A fitted model's guesses for possibly hypothetical materials:

Pt3Sn(111) on ZrO2(−111) (baddeleyite structure)
functional: ML-r2SCAN+rVV10 with HSE06 band edges
n-type SBH: 2.02 eV

titanium nitride (001)/ilmenite-type magnesium titanate (0001) interface
functional: ML-r2SCAN+rVV10 with HSE06 band edges
n-type SBH: 0.73 eV

magnesium(0001)/B-type pentoxide-type tantalum pentoxide (110) interface
functional: ML-r2SCAN+rVV10 with HSE06 band edges
n-type SBH: 0.72 eV

copper(111)/fluorite-type cadmium fluoride (110) interface
functional: ML-r2SCAN+rVV10 with HSE06 band edges
n-type SBH: 0.92 eV

platinum(001)/carbon(110) (diamond type) interface
functional: ML-r2SCAN+rVV10 with HSE06 band edges
n-type SBH: 3.99 eV

hafnium(0001)/Zr-terminated orthorhombic perovskite-type calcium zirconate (010) interface
functional: ML-r2SCAN+rVV10 with HSE06 band edges
n-type SBH: 1.33 eV

Na(110) on GaPO4(01−12) (berlinite structure)
functional: ML-r2SCAN+rVV10 with HSE06 band edges
n-type SBH: 1.69 eV

zinc(0001)/fluorite-type cadmium fluoride (111) interface
functional: ML-r2SCAN+rVV10 with HSE06 band edges
n-type SBH: 0.28 eV

ruthenium aluminide (110)/B-type pentoxide-type tantalum pentoxide (110) interface
functional: ML-r2SCAN+rVV10 with HSE06 band edges
n-type SBH: 1.63 eV

osmium(0001)/fluorite-type barium fluoride (111) interface
functional: ML-r2SCAN+rVV10 with HSE06 band edges
n-type SBH: 3.66 eV

Ag(111) on YTaO4(010) (M′-fergusonite structure)
functional: ML-r2SCAN+rVV10 with HSE06 band edges
n-type SBH: 1.19 eV

lead(001)/monazite-type lanthanum phosphate (001) interface
functional: ML-r2SCAN+rVV10 with HSE06 band edges
n-type SBH: 3.02 eV